Output of a DFT surrogate for materials that may not exist

[ML-HSE06] Na4Ca3MgAlP5 [I-42m]: predicted band gap = 2.11 eV
[ML-HSE06] MgSc2Fe2B12H12F10 [P-1]: predicted band gap = 2.84 eV
[ML-HSE06] Na4ZnAlAs3 [P21/c]: predicted band gap = 1.57 eV
[ML-HSE06] NaAlZn6Se4O4 [P-1]: predicted band gap = 2.43 eV
[ML-HSE06] SrLaAgSeS2 [Cmcm]: predicted band gap = 2.61 eV
[ML-HSE06] KLi15O8 [F-43m]: predicted band gap = 6.09 eV
[ML-HSE06] MoSe3 [P-62m]: predicted band gap = 1.33 eV
[ML-HSE06] Lu2Si2O7 [P-1]: predicted band gap = 6.42 eV
[ML-HSE06] Pb15Zr16ReO48 [Cm]: predicted band gap = 2.01 eV
[ML-HSE06] La3Y2AsS6 [Cmc21]: predicted band gap = 1.17 eV
[ML-DD-r2SCANH with spin-orbit coupling] Ba2SiO4 [P63mc]: predicted band gap = 7.35 eV
[an ML model of an optimally tuned hybrid with spin-orbit coupling] BaCa2Si3O9 [P-4n2]: predicted band gap = 8.09 eV
[ML-HSE06] K2ClF [P4/nmm]: predicted band gap = 6.87 eV
[an ML model of an optimally tuned hybrid with spin-orbit coupling] Cs4Rb4Li4I3Br9 [R-3c]: predicted band gap = 6.44 eV
[ML-HSEsol] In3AlSb4 [P-43m]: predicted band gap = 0.84 eV
[ML-HSE06] InGeAsO6 [P-31c]: predicted band gap = 3.90 eV